RhGa intermetallic (Pm-3m), V_{Ga}× defect, Ga-rich; ML-r2SCAN; change in net magnetisation: 0.01 μB
Ti3Sn intermetallic (Pm-3n), V_{Ti}× defect, Ti-rich; ML-r2SCAN; change in net magnetisation: -1.42 μB
CdSiS3 (R-3), neutral Cd vacancy, Cd-rich; ML-r2SCAN; change in net magnetisation: 0.00 μB
ordered WSe0.5S1.5 (P-6m2), V_{S}× defect, S-rich; ML-r²SCAN+rVV10; change in net magnetisation: 0.00 μB
strontium nickel fluoride (SrNiF4) (I4_1/a), V_{F}× defect, F-rich; ML-r2SCAN; change in net magnetisation: 1.01 μB
Gd2GeO5 (P2_1/c), V_{O}× defect, O-rich; ML-r2SCAN; change in net magnetisation: 0.00 μB
K2Te2S5 (P2_1/c), V_{S}× defect, S-rich; ML-r²SCAN+rVV10; change in net magnetisation: 0.00 μB
Zr4AsTe5 (C2/m), V_{Te}× defect, Te-rich; ML-r2SCAN; change in net magnetisation: 0.00 μB
LaRh5 (P6/mmm), neutral Rh vacancy, Rh-rich; ML-r2SCAN; change in net magnetisation: 0.01 μB
ordered CdSe0.2S0.8 (I4/mmm), V_{S}× defect, S-rich; ML-r2SCAN; change in net magnetisation: 0.00 μB
C12H11HgCl2B5O3 (P-1), V_{O}× defect, O-rich; ML-r²SCAN+rVV10; change in net magnetisation: -0.01 μB
NbMgMn (Cmcm), neutral Mn vacancy, Mn-rich; ML-r2SCAN; change in net magnetisation: 2.02 μB
mazorite (Ba3P2O8), V_{O}× defect, O-rich; ML-r2SCAN; change in net magnetisation: 0.00 μB
Ta3Ga6Sn3Rh intermetallic (I4_1/acd), V_{Sn}× defect, Sn-rich; ML-r2SCAN; change in net magnetisation: -0.01 μB
barium yttrium manganese oxide (BaYMn2O5) (P4/mmm), V_{Y}× defect, Y-rich; ML-r²SCAN+U; change in net magnetisation: 0.04 μB
zirconium germanide (Zr5Ge3) (P6_3/mcm), V_{Zr}× defect, Zr-rich; ML-r2SCAN; change in net magnetisation: 0.00 μB